Estimates, from a fitted model

For each compound: ML-estimated band gap [electron volts]; ML-estimated thermal conductivity κ [W/(m K)]; ML-estimated shear modulus G [gigapascals]; ML-estimated static dielectric constant; ML-estimated Debye temperature [kelvin]
YNdO3 | 5.4 2.53 72 21.9 445
Gd₂NCl₂.₉₁F₀.₀₉ | 4.0 1.34 27 12.4 250
Rb4Mg(GeSe3)2 (C2) | 2.4 0.56 10 8.3 165
Pr4Si3O12 | 6.1 2.03 60 13.8 454
Er1.8Gd0.2Yb2Lu2Si6O21 (C2/m) | 4.2 4.31 68 9.1 473
Al₀.₉₇Zr₀.₀₃SiSe₃ | 2.4 2.23 19 11.1 226
AgS₂Y | 2.6 1.17 22 14.1 244
Cd(CoO2)2 | 1.7 7.8 63 10.3 439